According to ML-r2SCAN+rVV10, amorphous Al54Hf34Ta12 oxide (remark: a learned potential made the glass) has a formation energy of -3.37 eV/atom. At the ML-r2SCAN+rVV10 level, amorphous 48.9ZnO-40MgO-11.1B₂O₃ (mol%) (remark: a learned potential made the glass) shows a formation energy of -2.26 eV/atom. According to ML-r2SCAN+rVV10, amorphous Al58P33Ba7Y2 oxynitride with 63% N (remark: a learned potential made the glass) has a formation energy of -1.85 eV/atom. According to ML-r²SCAN, Ti₄₃Y₂₀W₃₇ metallic glass (remark: a learned potential made the glass) has a formation energy of 0.28 eV/atom. According to ML-r2SCAN+rVV10, amorphous 77.3ZrO₂-12.3Li₂O-10.4Nb₂O₅ (mol%) (remark: a learned potential made the glass) has a formation energy of -3.35 eV/atom. According to ML-r2SCAN+rVV10, amorphous Mg74H18N8 at 1.861 g/cm³ (remark: a learned potential made the glass) has a formation energy of -0.13 eV/atom. At the ML-r2SCAN+rVV10 level, amorphous Si91La9 oxynitride with 64% N (remark: a learned potential made the glass) shows a formation energy of -1.76 eV/atom. At the ML-r2SCAN+rVV10 level, a-Si₀.₇Y₀.₁₇Al₀.₁₃O₁.₂₇₈N₀.₃₈₂ (remark: a learned potential made the glass) shows a formation energy of -2.66 eV/atom. At the ML-r2SCAN+rVV10 level, amorphous 69.5La₂O₃-30.5TiO₂ (mol%) (remark: a learned potential made the glass) shows a formation energy of -3.67 eV/atom. According to ML-r2SCAN+rVV10, amorphous 63B₂O₃-37La₂O₃ (mol%) (remark: a learned potential made the glass) has a formation energy of -3.10 eV/atom. At the ML-r2SCAN+rVV10 level, amorphous Si41Al29Mg23B7 oxide (remark: a learned potential made the glass) shows a formation energy of -3.01 eV/atom. According to ML-r²SCAN, Co₆₃W₁₃B₁₆Ge₈ metallic glass (remark: a learned potential made the glass) has a formation energy of 0.09 eV/atom. At the ML-r2SCAN+rVV10 level, amorphous Hf69W26Zr5 oxide (remark: a learned potential made the glass) shows a formation energy of -3.23 eV/atom. At the ML-r²SCAN level, amorphous Fe73Si20Ta7 (remark: a learned potential made the glass) shows a formation energy of -0.05 eV/atom. At the ML-r2SCAN+rVV10 level, amorphous Hf86W14 oxide (remark: a learned potential made the glass) shows a formation energy of -3.43 eV/atom. At the ML-r2SCAN+rVV10 level, amorphous 43.5Y₂O₃-38.7ZnO-17.7La₂O₃ (mol%) (remark: a learned potential made the glass) shows a formation energy of -3.32 eV/atom. At the ML-r2SCAN+rVV10 level, amorphous 25Ta₂O₅-43.7TiO₂-31.2SiO₂ (mol%) (remark: a learned potential made the glass) shows a formation energy of -3.08 eV/atom. At the ML-r2SCAN+rVV10 level, amorphous Si67H25C8 at 2.280 g/cm³ (remark: a learned potential made the glass) shows a formation energy of 0.22 eV/atom. At the ML-r2SCAN+rVV10 level, amorphous S47La44Zr9 oxide (remark: a learned potential made the glass) shows a formation energy of -2.92 eV/atom. According to ML-r²SCAN, amorphous Ni31B52Nb17 (remark: a learned potential made the glass) has a formation energy of -0.24 eV/atom. According to ML-r2SCAN+rVV10, amorphous C62N19Si19 at 2.106 g/cm³ (remark: a learned potential made the glass) has a formation energy of 0.18 eV/atom. At the ML-r2SCAN+rVV10 level, W₆₆Mo₃₄ metallic glass (mass density 1.783 g cm⁻³) (remark: a learned potential made the glass) shows a formation energy of 0.49 eV/atom. According to ML-r2SCAN+rVV10, a-Si₀.₅₂Al₀.₃₁Ca₀.₁₇O₁.₁₇₇N₀.₃₃₂ (remark: a learned potential made the glass) has a formation energy of -2.68 eV/atom. At the ML-r2SCAN+rVV10 level, amorphous 60.5ZnO-31.4SiO₂-8.1In₂O₃ (mol%) (remark: a learned potential made the glass) shows a formation energy of -2.11 eV/atom. According to ML-r2SCAN+rVV10, a-Ag₂₂Se₄₈S₃₀ (remark: a learned potential made the glass) has a formation energy of 0.09 eV/atom. According to ML-r2SCAN+rVV10, amorphous Fe73Al22Nb5 oxynitride with 6% N (remark: a learned potential made the glass) has a formation energy of -2.26 eV/atom. According to ML-r2SCAN+rVV10, a-Si₀.₇₁P₀.₂₉O₀.₈₅₈N₀.₈₅₈ (remark: a learned potential made the glass) has a formation energy of -1.77 eV/atom. At the ML-r²SCAN level, amorphous Fe65Co16P19 (remark: a learned potential made the glass) shows a formation energy of -0.11 eV/atom. At the ML-r2SCAN+rVV10 level, amorphous Hf54Al26Zr20 oxide (remark: a learned potential made the glass) shows a formation energy of -3.60 eV/atom. At the ML-r2SCAN+rVV10 level, a-Ge₂₉Ga₂₃Sb₂₂Te₂₆ (remark: a learned potential made the glass) shows a formation energy of -0.01 eV/atom. At the ML-r2SCAN+rVV10 level, amorphous 55.6SiO₂-33.3CaO-11.1B₂O₃ (mol%) (remark: a learned potential made the glass) shows a formation energy of -3.03 eV/atom. At the ML-r2SCAN+rVV10 level, amorphous 32.5In₂O₃-29.1SnO₂-23.8SiO₂-14.6HfO₂ (mol%) (remark: a learned potential made the glass) shows a formation energy of -2.23 eV/atom.